Si0.6875Ge0.3125/Sn0.875Ge0.125 on Si(001) by ML-HSE06 + spin-orbit coupling => predicted bandgap of Sn0.875Ge0.125 0.140 eV
GaAs0.8125P0.1875/GaAs0.75Sb0.25 on a (001) InP substrate by ML-HSE06 + spin-orbit coupling => predicted bandgap of GaAs0.75Sb0.25 0.610 eV
In0.0625Al0.3125Ga0.625N/Al0.1875Ga0.8125N on a (10−10) In0.3125Al0.6875N substrate by ML-HSE06 + spin-orbit coupling => predicted bandgap of Al0.1875Ga0.8125N 3.27 eV
AlAs0.5625Sb0.4375/In0.3125Al0.6875As on a (001) In0.375Al0.625As substrate by ML-HSE06 + spin-orbit coupling => predicted bandgap of In0.3125Al0.6875As 1.84 eV
GaAs0.5625Sb0.4375/AlAs0.625P0.375 on a (001) InP substrate by ML-HSE06 + spin-orbit coupling => predicted bandgap of AlAs0.625P0.375 1.55 eV
In0.1875Ga0.8125P/Ge on a (001) Si substrate by ML-HSE06 + spin-orbit coupling => predicted bandgap of Ge 0.516 eV
In0.25Al0.3125Ga0.4375As0.6875Sb0.3125/GaAs0.5Sb0.5 on a (110) In0.1875Al0.1875Ga0.625As substrate by ML-HSE06 + spin-orbit coupling => predicted bandgap of GaAs0.5Sb0.5 0.81 eV
Al0.625Ga0.375As0.125Sb0.875/In0.125Ga0.875As0.75Sb0.25 on In0.25Ga0.75As(001) by ML-HSE06 + spin-orbit coupling => predicted bandgap of In0.125Ga0.875As0.75Sb0.25 0.72 eV
In0.5Al0.5As0.5Sb0.5/Al0.375Ga0.625Sb on a (001) InAs substrate by ML-HSE06 + spin-orbit coupling => predicted bandgap of Al0.375Ga0.625Sb 1.05 eV
Al0.125Ga0.875As/In0.1875Al0.3125Ga0.5P on GaAs(001) by ML-HSE06 + spin-orbit coupling => predicted bandgap of In0.1875Al0.3125Ga0.5P 1.93 eV
In0.9375Ga0.0625As/Al0.75Ga0.25As0.75P0.25 on a (001) InP substrate by ML-HSE06 + spin-orbit coupling => predicted bandgap of Al0.75Ga0.25As0.75P0.25 1.48 eV
In0.125Ga0.875As0.6875P0.3125/Si0.625Ge0.375 on a (001) Ge substrate by ML-HSE06 + spin-orbit coupling => predicted bandgap of Si0.625Ge0.375 0.66 eV
In0.375Ga0.625As0.8125Sb0.1875/GaAs0.3125Sb0.6875 on a (001) InP substrate by ML-HSE06 + spin-orbit coupling => predicted bandgap of GaAs0.3125Sb0.6875 0.633 eV
In0.25Al0.625Ga0.125N/Mg0.125Cd0.125Zn0.75O on a (10−10) GaN substrate by ML-HSE06 + spin-orbit coupling => predicted bandgap of Mg0.125Cd0.125Zn0.75O 2.51 eV
In0.375Al0.625P/In0.125Al0.5625Ga0.3125As0.375Sb0.625 on a (001) GaAs substrate by ML-HSE06 + spin-orbit coupling => predicted bandgap of In0.125Al0.5625Ga0.3125As0.375Sb0.625 0.95 eV
GaAs0.75P0.25/Si0.6875Ge0.3125 on a (110) Si substrate by ML-HSE06 + spin-orbit coupling => predicted bandgap of Si0.6875Ge0.3125 0.87 eV